Estimates, from a fitted model

# ML-estimated refractive index n; ML-estimated static permittivity
Na2KYCl6, 1.6, 6.5
Sm₀.₁₁Nd₀.₈₉ScO₃ (Pnma, #62), 2.1, 24.0
NaSbC₂N₂, 1.8, 8.0
Cs2F6Sn (Fm-3m), 1.4, 5.9
KFeH₂CO₅, 1.7, 9.0
Ni₂SO₅, 1.8, 6.7
Ca3Sc2H12O12, 1.7, 10.7
Mg₂Li₆C₄SO₁₆, 1.6, 6.3
Ca₃Co₂Si₃O₁₂, 1.9, 8.3
Cs₂Ge₂O₃ (Pnma, #62), 2.0, 10.4
H4PO4Cl (I41/a), 1.5, 5.0
Ga₂Ti₃Ca₃O₁₂, 2.1, 30.5
SeW₃O₈, 2.5, 22.3
Sc₀.₈₈Yb₀.₁₂BO₃, 1.8, 12.0
Hf₀.₈₁Y₀.₁₉O₁.₉, 2.1, 19.6
Na₃B₆BrSe₁₀, 2.3, 7.8
Zn₀.₂Mg₀.₈Sb, 4.1, 21.9
Cd₀.₈₂Hg₀.₁₈Se, 2.6, 11.8
TlH12Rh3C3F10, 1.7, 5.7
RbTiPS5, 2.4, 17.4
ZnH₆N₂F₂, 1.5, 5.3
CdF2H4O2, 1.5, 6.7
ScInO₃, 2.0, 13.9
ordered Na₁.₅K₁.₅GaF₆, 1.4, 6.5
NF₄HgCl₃, 1.7, 6.2
MgH₂WO₅, 1.8, 6.9
Cu₀.₀₈₇₅Ca₀.₂₆₂₅Sr₀.₃₃Ba₀.₃₂F₂, 1.4, 8.1
Bi₂AgNiPSe₇, 3.8, 30.1
ScNa₂F₅, 1.4, 6.4
MnH₁₈C₂S₂I₂O₁₂ (P1̄, #2), 1.7, 5.4
NiRbI₃, 2.1, 7.3